Q: What is the ML-estimated refractive index of iron silver iodide (FeAg3I5)?
A: 2.29.